Compound & Space group & Case & Theory & Remark & Result \\
\hline
β-Al1.25Y0.5Ga0.25O3/β-Ga2O3 on β-Al0.75Ga1.25O3(−201) & - & - & an ML model of a dielectric-dependent hybrid with spin–orbit coupling & this method failed a lab check & conduction band lineup (β-Ga2O3 measured from β-Al1.25Y0.5Ga0.25O3) -1.6 eV \\
CNiRh3 & P2_1/c & - & ML-r2SCAN & - & unscreened plasma frequency 3.1 eV \\
amorphous Al0.76Sr0.24O1.38 & - & - & ML-r2SCAN & a learned potential made the glass & low-frequency dielectric constant 9 \\
Bi2NdO6Rb3 & P3 & - & ML-r²SCAN+rVV10 & - & directionally averaged lattice thermal conductivity κ_l at 300 K for a monoisotopic composition (Peierls–Boltzmann equation, r2SCAN) 1.4 W/(m·K) \\
Ho2MnO4 & C2/m & - & ML-HSE06 & - & ε_∞ 3.9 \\
Cs2O11Se4Zn6 & Ama2 & - & ML-r²SCAN+rVV10 & - & hole mass 4 mₑ \\
Hf2Mo2Ta2Ti5Zr4 & Immm & - & ML-r2SCAN & - & unscreened plasma frequency 2.7 eV \\
KCu2Ni2S3 & Pmm2 & (010) surface & ML-r2SCAN & - & WF 2.6 eV \\
Sc5TlGa2 & I4/mcm & (310) surface & ML-r²SCAN+rVV10 & - & surface formation energy 1.6 J/m2 \\
CrSn2V & Cmmm & - & ML-r2SCAN & - & ΔE_f 0.0 eV atom⁻¹ \\
PdAu & R-3m & (01-15) surface & ML-r2SCAN & - & WF 5.2 eV \\
Ge2Ru2Sc (110) surface & I4/mmm & - & ML-r2SCAN & - & surface formation energy 1.5 J/m2 \\
amorphous Zr64Si25Ti11 oxynitride with 47% N & - & - & ML-r²SCAN+rVV10 & a learned potential made the glass & ΔE_f -2.5 eV atom⁻¹ \\
BeCoIn2O12S2Tl2 & P2_1 & - & ML-r²SCAN+U & - & B_0 55 GPa \\
BiFe2Mg6Nb2Sb5 & Cm & - & ML-r2SCAN & - & G-modulus 34 GPa \\
NbSb4SiTi3 & I4/m & - & ML-r2SCAN & - & B_0 102 GPa \\
GaIrSi & Aea2 & - & ML-r2SCAN & - & B_0 184 GPa \\
La4O15Y2Zr3 & P-1 & - & ML-r2SCAN & without LO-TO splitting & ω_max(Γ) 686 cm-1 \\
ML PbI2/W (110) interface & - & - & ML-r²SCAN+rVV10 & - & unrelaxed work of separation W_sep 2.0 J/m2 \\
AuPd2Zr6 & I4/mmm & - & ML-r2SCAN & - & predicted band gap 0.0 eV \\
Al2Si15CS35 & Cm & - & ML-r2SCAN & - & conduction-band effective mass 2.5 mₑ \\
amorphous HfO2/crystalline AlMgN2 interface, with 2 O/nm² at the interface & - & - & ML-r2SCAN & a learned potential made the glass & unrelaxed work of separation 3.7 J/m2 \\
amorphous ZrO2/Sc3Ti interface & - & - & ML-r2SCAN & a learned potential made the glass & unrelaxed work of separation 5.0 J/m2 \\
Mg2TiCrGa4Ir4Pt4 & P3 & - & ML-r2SCAN & - & predicted band gap 0.0 eV \\
Au2Mn13 & P-1 & - & ML-r2SCAN & - & unscreened plasma frequency 2.6 eV \\
amorphous ZrO2/Ba3Ag interface & - & - & ML-r2SCAN & a learned potential made the glass & unrelaxed work of separation 2.8 J/m2 \\
LuYO2(O2) & Cm & N on O's site & ML-r²SCAN with HSE06 band edges & further charges may be stable & (−1/0) acceptor level above the valence band 2.7 eV \\
HfMnO6Ta & P4_2nm & - & ML-r²SCAN+U & - & hole mass 5 mₑ \\
gamma-trilithium phosphate (201) surface & - & from the bulk band edges & ML-r2SCAN & - & VBM depth below vacuum 6.4 eV \\
Lu3Ga5S12 & Ia-3d & - & ML-G0W0 from HSE06 with spin-orbit coupling & - & predicted band gap 3.2 eV \\
Cr3Si/AlSb (001) & - & - & ML-r2SCAN & - & specific interface energy γ_i 2.0 J/m2 \\
Cr10K6O33 & P-1 & chlorine dopant on an oxygen site & ML-r²SCAN with HSE06 band edges & further charges may be stable & (−1/0) acceptor level above the valence band 3.6 eV \\